Machine-learning estimates, not calculations

According to ML-estimated HSE06 hybrid DFT, the beryllium–oxygen complex (Be$_\text{C}$–O$_\text{i}$) in 4H-carborundum (remark: shallow levels aren't counted) has a transition level above valence band (-1/-2) of 2.41 eV. At the ML-predicted HSE06 hybrid DFT level, the beryllium–tellurium complex (Be$_\text{C}$–Te$_\text{C}$) in diamond (carbon) (remark: shallow levels aren't counted) shows a transition level above valence band (0/-1) of 4.44 eV. At the ML-predicted HSE06 hybrid DFT level, the arsenic–fluorine complex (As$_\text{Hf}$–F$_\text{O}$) in hafnium zirconate in #7 (modeled as an ordered alloy) (remark: shallow levels aren't counted) shows a transition level above valence band (+2/0) of 3.23 eV. According to ML-estimated HSE06 hybrid DFT, the silver–nickel complex (Ag$_\text{Hf}$–Ni$_\text{Hf}$) in monoclinic hafnium(IV) oxide in #14 (remark: shallow levels aren't counted) has a transition level above valence band (-1/-2) of 1.62 eV. At the ML-HSE06 hybrid DFT level, the arsenic–manganese complex (As$_\text{O}$–Mn$_\text{i}$) in zinc monoxide (remark: shallow levels aren't counted) shows a transition level above valence band (+2/+1) of 1.34 eV. At the ML-predicted HSE06 hybrid DFT level, the boron–titanium complex (B$_\text{Zr}$–Ti$_\text{Zr}$) in monoclinic zirconium(IV) oxide (remark: shallow levels aren't counted) shows a transition level above valence band (-2/-3) of 5.06 eV. According to ML-predicted HSE06 hybrid DFT, Ge on In's site next to interstitial N in bixbyite In2O3 in Ia-3 (remark: shallow levels aren't counted) has a transition level above valence band (+1/0) of 1.86 eV. According to estimated HSE06 hybrid DFT, Fe on Al's site next to Ti on Al's site in alpha-Al2O3 in R-3c (remark: shallow levels aren't counted) has a transition level above valence band (0/-1) of 4.55 eV.